Machine-learning estimates, not calculations

## ScPt3(100) on a Rh(111) substrate
surrogate r²SCAN+rVV10 results
W_sep: 4.45 J m⁻²

## Pm(0001) on a MgS(100) substrate
surrogate r²SCAN+rVV10 results
remark: this method failed a lab check: work of separation
W_sep: 1.22 J m⁻²

## Ir3Ge7(110) on a c-BN(110) substrate
surrogate r²SCAN+rVV10 results
remark: this method failed a lab check: work of separation
W_sep: 1.08 J m⁻²

## SrZn2P2(0001) on an YSF(0001) substrate
surrogate r²SCAN+rVV10 results
W_sep: 0.81 J m⁻²